Surrogate-model predictions

When CuZn(110) deposited on WO₃(001) is calculated with ML-estimated r2SCAN+rVV10 (remark: this method failed a lab check: a work of adhesion's change between two substrates), the work of separation is 0.8 J/m².
When chalcopyrite MgGeAs₂(110)/cubic Ge(100) is calculated with ML-estimated r2SCAN+rVV10, the work of separation is 1.1 J/m².
We ran ML-estimated r2SCAN+rVV10 on TiSi₂(111) [Fddd]/hexagonal Zr₅Al₃C(101̄0) and found that its work of separation is 2.9 J/m².
When Fm-3m TiN(100) on Pm-3n V3Si(100) is calculated with ML-estimated r2SCAN+rVV10, the work of separation is 2.7 J/m².